Approximate values: calculated results with some random noise added.

The E_m (3D) for fluorine hopping between interstitial positions in rhombohedral AlLaO3 (q = -1), according to approximate r²SCAN, is 0.9 eV.
[approximate r2SCAN (Ansatz, unrelaxed)] The electron barrier height shift for the In dopant occupying Si site 1 in plane 1 of an amorphous Ti0.50Si0.50 contact to Si (3 Ti and 3 Si nearest neighbors, sample 11) is about 0.0 eV.
For an indium oxychloride/SiH heterobilayer, the conduction-band offset (top layer minus the bottom layer) at the approximate r2SCAN+rVV10 with HSE06 band edges level of theory is -1.42 eV.
Entry for the (Zn(Ga) + Vac(Ga)) complex in beta-Ga2O3 (C2/m, #12) (remark: Zn_Ga–v_Ga(-3) may not be converged; Zn_Ga–v_Ga can rearrange into a lower defect): approximate PBE0 charge-state transition level (0/3-) referenced to the VBM = 2.2 eV.
At the approximate r²SCAN level, the partition energy E_part (in In0.5Al0.5As − in In0.5Ga0.5As) for P substituting for As at the In0.5Al0.5As/In0.5Ga0.5As(001) heterointerface (1.44 × 10¹⁴ atoms per square centimeter) is -0.12 eV.
The approximate HSE energy of segregation to the interface from within AlN for Be substituting for Al or Ga at the AlN/GaN(0001) interface (2.85 × 10¹⁴ atoms per square centimeter) is about -0.09 eV.
For the P dopant occupying Si site 1 in plane 2 of an amorphous Ti0.50Si0.50 contact to Si (1 Ti and 4 Si nearest neighbors, sample 7), the approximate HSE06 + spin-orbit coupling E_seg relative to the bulk is -0.64 eV.
The entry for a dinickel silicide/c-BN (001) stack (remark: this method failed its lab check) records the approximate r2SCAN with HSE06 band edges p-type SBH as 2.29 eV.
What does approximate r²SCAN give for the energy of segregation to the interface from within Si0.5Ge0.5 of Br_i at the Si0.5Ge0.5/Si(110) heterointerface (1.19 × 10¹⁴ atoms per square centimeter) (remark: another sort of site lies lower; the alloy is an ordered stand-in)? 0.0 eV.
With the approximate HSE functional, the charge-state transition level (0/-) referenced to the VBM for Zn(In) in cubic In2O3 works out to 0.84 eV.
Modelling a ZrNi/diamond (100) stack (remark: this method failed its lab check) with approximate r2SCAN with HSE06 band edges, one finds that the n-type SBH is 4.2 eV.
With the approximate r²SCAN functional, the migration barrier ΔE_m in all three dimensions (upper limit) for titanium hopping between interstitial positions in ordered ferroelectric HfO4Zr (q = +4) (remark: The lowest form's or the saddle's largest moves, in the smaller cell and then in HSE06, add up to over 0.8 Å, so HSE06's value is less sure) works out to 3.31 eV.
If approximate r²SCAN is used for diffusion of nickel-site silver via nickel vacancies in Ni, the resulting energy required to form a vacancy is about 1.26 eV.
Here the charge-state transition level (0/-) referenced to the VBM for the (B(Al) + O(N)) complex in AlN is given by approximate HSE as about 5.02 eV.
Within the approximate r²SCAN approximation, the E_bind (positive if bound) for Si(Ga)⁺ + H(i)⁺ ⇌ (Si(Ga)-H(i))²⁺ for the (Si(Ga) + H(i)) complex in AsGa takes the value -0.28 eV.
